ML estimates for real and hypothetical materials

We ran ML-RPBE on the (0001) surface of Hf3SeN (R-3) and found that its DFT-RPBE OH adsorption energy is -2.13 eV. When the V6P2N (11-1) surface (C2/m) is calculated with ML-r2SCAN, the E_ads(F) from r2SCAN is -2.34 eV. We ran an ML model of the study of adsorption in HSE06+D4 (starting from r2SCAN's structures) on the GaPtRuNb (100) surface (I-4m2) and found that its O adsorption energy (HSE06+D4) is -1.41 eV. When the BaNb4C2 (0001) surface (P63/mmc) is calculated with ML-RPBE, the DFT-RPBE CH3 adsorption energy is 0.27 eV. When the SnMg4B2 (11-26) surface (R3m) is calculated with ML-r2SCAN, the E_ads(N) from r2SCAN is -0.98 eV. We ran ML-r2SCAN on the Pt2Mg2Ba (107) surface (I4/mmm) and found that its E_ads(H) from r2SCAN is -0.51 eV. When the (001) surface of Zr2Co2In3La7 (I4mm) is calculated with ML-r2SCAN, the E_ads(H) from r2SCAN is -0.68 eV. When the PdCa3Ge3 (11-1) surface (C2/m) is calculated with ML-r2SCAN, the r2SCAN E_ad(CH3) is 0.37 eV. When the IrZnCr4C2 (0001) surface (P-6m2) is calculated with ML-r2SCAN, the E_ads(C) from r2SCAN is 1.54 eV. We ran an ML model of the study of adsorption in HSE06 (starting from r2SCAN's structures) on the AgPt2Sr4 (0001) surface (R-3m) and found that its HSE06-calculated oxygen adsorption energy ΔE_O is -1.00 eV. When the YSiSbO6 (110) surface (P42nm) is calculated with an ML model of the study of adsorption in HSE06 (starting from r2SCAN's structures), the HSE06-calculated sulfur adsorption energy ΔE_S is 0.34 eV. When the AgHf2N (0001) surface (P63/mmc) is calculated with an ML model of the study of adsorption in HSE06 (starting from r2SCAN's structures), the energy of adsorption of CO from the Heyd–Scuseria–Ernzerhof (HSE06) functional is -3.03 eV. When the Nb8C7 (0001) surface (P-3m1) is calculated with ML-BEEF-vdW, on RPBE's structures, the ΔE_COOH* (BEEF-vdW) is -1.51 eV. When the NbMgO4 (121) surface (P-1) is calculated with ML-r2SCAN, the E_ads(O) from r2SCAN is 2.69 eV. When the Zn4Al6Mg4Li6Si5 (0001) surface (P-3m1) is calculated with ML-RPBE, the ΔE_H (RPBE) is 0.12 eV. When the Co6MnZr3N3 (010) surface (Cmmm) is calculated with ML-r2SCAN, the r2SCAN E_ad(CO) is -1.97 eV.